Estimated by a model fitted to DFT

At the ML-predicted HSE06 level, the Na_i-O_i pair in polar orthorhombic HfO2 (remark: shallow levels aren't counted) shows a E(+1/-1) − E_VBM of 2.07 eV.